## Tl2PdF4 (P4/mmm)
ML-HSE06 hybrid DFT results
predicted minimum vertical gap between the valence and conduction bands: 3.2 eV

## VK3S4 (I-43m, No. 217)
ML-HSE06 hybrid DFT results
predicted minimum vertical gap between the valence and conduction bands: 2.5 eV

## CrO3 (Fd-3m, No. 227)
ML-HSE06 hybrid DFT results
predicted minimum vertical gap between the valence and conduction bands: 3.3 eV

## In2WN4 (Pc)
ML-r2SCAN meta-GGA results
predicted minimum vertical gap between the valence and conduction bands: 1.9 eV

## KCuCl3 (C2/m)
ML-HSE06 hybrid DFT results
predicted minimum vertical gap between the valence and conduction bands: 2.7 eV

## Ca2Ta(AsO4)3 (Fddd)
ML-HSE06 hybrid DFT results
predicted minimum vertical gap between the valence and conduction bands: 5.3 eV

## Zn12Hf8Ca5O33 (I-4, No. 82)
ML-r2SCAN meta-GGA results
predicted minimum vertical gap between the valence and conduction bands: 3.3 eV

## NaRb2C6N9 (P6_3/m, No. 176)
ML-r2SCAN meta-GGA results
predicted minimum vertical gap between the valence and conduction bands: 5.0 eV

## Ce2SI2F2 (R-3m, No. 166)
ML-r²SCAN+rVV10 results
predicted minimum vertical gap between the valence and conduction bands: 0.9 eV

## Sn2CuK4O7 (P-1, No. 2)
ML-HSE06 hybrid DFT results
predicted minimum vertical gap between the valence and conduction bands: 3.6 eV

## Ti3NiBi2Ba2O12 (P-1, No. 2)
ML-r²SCAN+rVV10 results
predicted minimum vertical gap between the valence and conduction bands: 2.4 eV

## GaZnNSF6 (P3, No. 143)
ML-HSE06+D3 results
predicted minimum vertical gap between the valence and conduction bands: 5.4 eV

## UPb2Ag2Se6 (C2/m, No. 12)
ML-HSE06 hybrid DFT results
predicted minimum vertical gap between the valence and conduction bands: 1.4 eV

## Ga2PbCl8 (C2/c, No. 15)
ML-HSE06 hybrid DFT results
predicted minimum vertical gap between the valence and conduction bands: 5.2 eV

## TiGeAs4O9 (P3, No. 143)
ML-r²SCAN+U results
predicted minimum vertical gap between the valence and conduction bands: 2.4 eV

## Te2IrPdPtBr9 (C2/m, No. 12)
ML-HSE06 hybrid DFT results
predicted minimum vertical gap between the valence and conduction bands: 1.5 eV

## PdK2O2 (Immm, No. 71)
ML-r2SCAN meta-GGA results
predicted minimum vertical gap between the valence and conduction bands: 2.1 eV

## Pb2CaMgBr8 (P2/m, No. 10)
ML-r²SCAN+rVV10 results
predicted minimum vertical gap between the valence and conduction bands: 3.6 eV

## CaSHBr (C2/m, No. 12)
ML-r²SCAN+rVV10 results
predicted minimum vertical gap between the valence and conduction bands: 4.5 eV

## Ni2FeIn2Zn2AlO10 (P3m1, No. 156)
ML-r²SCAN+U results
predicted minimum vertical gap between the valence and conduction bands: 1.6 eV

## Cd4BaK6GeBr12 (R3m, No. 160)
ML-r²SCAN+rVV10 results
predicted minimum vertical gap between the valence and conduction bands: 2.3 eV

## warwickite-type InMgBO4
ML-HSE06 hybrid DFT results
predicted minimum vertical gap between the valence and conduction bands: 5.0 eV

## C6H4CdNO5Cu (P2_1/c, No. 14)
ML-HSE06 hybrid DFT results
predicted minimum vertical gap between the valence and conduction bands: 3.8 eV

## SnAg3F7 (Cm, No. 8)
ML-r2SCAN meta-GGA results
predicted minimum vertical gap between the valence and conduction bands: 1.3 eV